## SnAgDy$_3$S$_7$ (space group P6$_3$)
ML-r2SCAN results
isochoric specific heat at 298 K: 0.294 J/(g K)

## HfZrGa (space group Fmmm)
ML-r2SCAN results
interband ε2 (2 eV): 14.5

## Zn$_2$Be$_2$Sr$_3$As$_4$ (space group P2$_1$), for T = 300 K
ML-r2SCAN results
isochoric heat capacity: 1.73 MJ/(m³ K)

## orthorhombic RuGa$_2$(001) on InSe(0001) [P-6m2]
ML-r²SCAN+rVV10 results
interface dipole: 0.09 eV

## Ir$_2$ScGe (space group P31m)
ML-r2SCAN results
interband ε2 (1.25 eV): 24.1

## AuCu$_3$F$_8$ (space group P-1)
ML-r²SCAN shifted to the HSE06 gap results
onset of direct absorption at 1 per μm: 3.15 eV

## ordered Mg$_{0.2}$Zn$_{0.8}$Se (space group P3m1)
ML-r2SCAN results
distance to the next conduction band: 0.66 eV

## ZnCo$_2$Ge$_2$ (space group P-3m1)
ML-r2SCAN results
reflectance (633 nm): 46.4 %

## Mn$_3$Sr$_4$Fr$_2$P$_3$F$_7$ (space group P4/nmm), neutral point defect $\mathrm{V_{P}}$, P-rich regime
ML-r2SCAN results
unrelaxed formation energy: 3.77 eV

## Ba2NBr (space group R-3m)
ML-HSE06 results
estimated least direct gap: 1.99 eV

## Mg$_3$Ag$_2$F$_8$ (space group C2/m)
ML-r²SCAN + spin-orbit coupling results
valence spin splitting coefficient α: 0.0000 eV Å

## ZnDy$_2$CaP$_2$O$_2$ (space group R-3m)
ML-r2SCAN results
refractive index: 2.70